Surrogate-model predictions

{"compound": "rhombohedral CuAlO₂(011̄2)/tetragonal SnF₄(001) interface", "method": "ML-predicted r2SCAN+rVV10", "ideal work of separation [J m-2]": 0.62}
{"compound": "cubic Ir(100)/SiO₂(001) [I4̄2d] interface", "method": "ML-predicted r2SCAN+rVV10", "remark": "this method failed a lab check: work of separation", "ideal work of separation [J m-2]": 2.02}
{"compound": "trigonal SiO₂(101̄0)/orthorhombic CaTiO₃(001) interface", "method": "ML-predicted r2SCAN+rVV10", "ideal work of separation [J m-2]": 2.97}
{"compound": "tetragonal FePt(001)/cubic LaPt₂(111) interface", "method": "ML-predicted r2SCAN+rVV10", "ideal work of separation [J m-2]": 3.47}
{"compound": "Fm-3m Ni(111) on C2/m Ni3Sn4(001)", "method": "ML-predicted r2SCAN+rVV10", "ideal work of separation [J m-2]": 3.21}
{"compound": "cubic LuMg(100)/anti-Ruddlesden–Popper Ca₄Bi₂O(001) interface", "method": "ML-predicted r2SCAN+rVV10", "remark": "this method failed a lab check: work of separation", "ideal work of separation [J m-2]": 1}
{"compound": "hexagonal NbN(101̄1)/cubic PrB₆(111) interface", "method": "ML-predicted r2SCAN+rVV10", "ideal work of separation [J m-2]": 2.72}
{"compound": "hexagonal Hf(101̄0)/β-Ta₂N(101̄0) interface", "method": "ML-predicted r2SCAN+rVV10", "ideal work of separation [J m-2]": 4.26}
{"compound": "orthorhombic YCuS₂(100)/trigonal Pr₂O₂S(011̄1) interface", "method": "ML-predicted r2SCAN+rVV10", "ideal work of separation [J m-2]": 0.69}
{"compound": "marcasite-type NiSb₂(101)/hexagonal C(0001) interface", "method": "ML-predicted r2SCAN+rVV10", "ideal work of separation [J m-2]": 0.32}
{"compound": "tetragonal MoSi₂(110)/fcc Pd(110) interface", "method": "ML-predicted r2SCAN+rVV10", "ideal work of separation [J m-2]": 4.32}
{"compound": "Fd-3m LaNi2(111) on R-3m GeSb2Te4(0001)", "method": "ML-predicted r2SCAN+rVV10", "remark": "this method failed a lab check: work of separation", "ideal work of separation [J m-2]": 1.65}